Values estimated by a neural network for possibly hypothetical materials

| compound | symmetry | system | method | remark | result |
|---|---|---|---|---|---|
| Mg2NiAl | Imm2 | - | ML-r²SCAN | - | predicted electronic band gap 0.00 eV |
| LiCu3Ir2O6(0 1 5) surface | Immm | - | ML-RPBE | - | RPBE adsorption energy of O 0.95 eV |
| a-SiO2/a-HfO2 heterostructure with a ternary oxide interlayer of 75 cation% Al and 25 cation% Gd | - | - | ML-r²SCAN | a learned potential made the glass; this method failed a lab check; the HfO2 is largely crystalline | ΔVth -0.046 V |
| film of NbPd3 on Ge(110) | - | - | ML-r2SCAN with HSE06 band edges | this method failed a lab check | n-type SBH 0.55 eV |
| BiCrUO6 | P-31c | - | ML-r2SCAN+U | - | effective mass of electrons 21.7 mₑ |
| RhF3(01-12)/CaTi2O4(001) stack | - | - | ML-r2SCAN+rVV10 | this method failed a lab check | work of separation 3.24 J m⁻² |
| Ca7O6S | R-3 | - | ML-r²SCAN | - | ΔEf -3.07 eV atom⁻¹ |
| BiCu | Cmcm | - | ML-r²SCAN | - | ΔEf 0.16 eV atom⁻¹ |
| ScZnCo2Mo2 | P41212 | - | ML-r²SCAN | - | plasma energy ħω_p 2.32 eV |
| ML SnSe/IrO2(110) interface | - | - | ML-r2SCAN+rVV10 | - | work of adhesion W_adh for rigid separation 2.49 J m⁻² |
| Li4WO5 | P-1 | oxygen-site vacancy (VO) | ML-DD-RSH-CAM | further charges may be stable | (+/0) charge transition level above the VBM 5.45 eV |
| ZrSiSe(001)/Si3Ge(112) [diamond structure (110)] stack | - | - | ML-r2SCAN+rVV10 | this method failed a lab check | work of separation 0.49 J m⁻² |
| LaMgON | Pca21 | neutral La vacancy, La-rich | ML-r²SCAN | - | defect formation enthalpy ΔHf 8.22 eV |
| Al3CP4 | Cm | - | ML-r²SCAN | - | ΔEf -0.34 eV atom⁻¹ |
| CdGaSbSe | R3m | T = 300 K | ML-r2SCAN+rVV10 | - | κL (isotopically pure) 9.3 W/m-K |
| Ba6Mg2Bi | P-62m | - | ML-r2SCAN+rVV10 | - | shear modulus μ 7.5 GPa |